These calculated values have been blurred a little, so none is exact.

If you need the migration barrier (in all three dimensions) for interstitial Zr (Zr_i) diffusion in zinc-blende CdTe (No. 216, +4 charge state), approximate r²SCAN gives 1.7 eV.
Here the migration barrier (within the (0 0 1) plane) for Li migration by the interstitial mechanism in InGaAs2 (P-4m2, ordered zinc-blende, charge +1) is given by approximate r²SCAN as about 0.60 eV.
In the case of Au migration by the interstitial mechanism in Al2O3 (R-3c, corundum, charge +1), the migration barrier (in all three dimensions) from approximate r²SCAN is about 1.3 eV.
The approximate r²SCAN number for the migration barrier (in all three dimensions) of interstitial W (W_i) diffusion in fluorite-type CaF2 (No. 225, +2 charge state) (remark: 4 of the search's elastic bands or relaxations gave no result, which could hide a lower path; r2SCAN's barrier changed by -0.58 eV from the smaller supercell to the larger, so it may not be converged in the cell's size; The program warned of excitonic_instability at the lowest form or on the highest hop, so an electronic state may not be the lowest; At the highest saddle the closed shell isn't the lowest electronic state) is about 3.69 eV.
For interstitial Al (Al_i) diffusion in cuprite Cu2O (No. 224, +1 charge state) (remark: The r2SCAN search in the smaller supercell gave a path whose top lies 0.6 eV above this path's highest saddle in that same cell; r2SCAN's barrier changed by +0.35 eV from the smaller supercell to the larger, so it may not be converged in the cell's size; In r2SCAN a form with the displaced host atom further from the guest, or the host further rearranged, lies up to 0.2 eV below the lowest compact form), the approximate r²SCAN migration barrier (in all three dimensions) is 0.45 eV.
The approximate r²SCAN data give the migration barrier (in all three dimensions) for La migration by the interstitial mechanism in GaP (F-43m, zinc-blende, charge +3) as about 0.74 eV.
The short answer is that the approximate r²SCAN migration barrier (in all three dimensions) for interstitial As (As_i) diffusion in wurtzite AlN (No. 186, -1 charge state) is 1.9 eV.
At the approximate r²SCAN level, the migration barrier (in all three dimensions) for interstitial F (F_i) diffusion in zinc-blende ZnSe (No. 216, -1 charge state) is 1.54 eV.
What does approximate r²SCAN give for the migration barrier (along [1 -1 0]) of interstitial F (F_i) diffusion in rutile TiO2 (No. 136, +1 charge state) (remark: At the highest saddle the closed shell isn't the lowest electronic state)? 1.86 eV.
When interstitial K (K_i) diffusion in 3C-SiC (No. 216, +1 charge state, unpaired electrons: 2) (remark: If the spin changes on the way, to 0 unpaired electrons, the barrier in r2SCAN could be as low as 1.42 eV; If the spin changes on the way, to 0 unpaired electrons, the barrier in HSE06 could be as low as 1.24 eV) is treated with approximate r²SCAN, the migration barrier (in all three dimensions) is about 1.52 eV.
For a system consisting of As migration by the interstitial mechanism in C (Fd-3m, diamond-cubic, charge -1) (remark: The program warned of excitonic_instability at the lowest form or on the highest hop, so an electronic state may not be the lowest; At the highest saddle the closed shell isn't the lowest electronic state; If the spin changes on the way, to 2 unpaired electrons, the barrier in r2SCAN could be as low as 7.31 eV; If the spin changes on the way, to 2 unpaired electrons, the barrier in HSE06 could be as low as 7.57 eV), the approximate r²SCAN migration barrier (in all three dimensions) is 8.07 eV.
In the approximate r²SCAN description of Sb migration by the interstitial mechanism in TiO2 (I41/amd, anatase, charge +5) (remark: In r2SCAN a form with the displaced host atom further from the guest, or the host further rearranged, lies up to 0.4 eV below the lowest compact form), the migration barrier (in all three dimensions) is about 2.36 eV.
The approximate HSE06 value of the migration barrier (within the (0 0 1) plane) for Sn migration by the interstitial mechanism in GeO2 (P42/mnm, rutile, charge +2) (remark: r2SCAN's barrier changed by -0.31 eV from the smaller supercell to the larger, so it may not be converged in the cell's size; In r2SCAN, at the highest saddle, a mostly filled level lies 0.25 eV above the host's conduction edge, so with that method's gap the defect may not hold this charge there) is about 3.39 eV.
For the migration barrier (within the (0 0 1) plane) of Be migration by the interstitial mechanism in SiC (P63mc, 4H, charge +2), approximate r²SCAN yields 2.2 eV.
Q: What is the approximate r²SCAN migration barrier (in all three dimensions) for migration of the Sb_C–Va_C pair in diamond-cubic C (No. 227, -1 charge state) (remark: r2SCAN's barrier changed by -0.91 eV from the smaller supercell to the larger, so it may not be converged in the cell's size)? A: 9.64 eV.
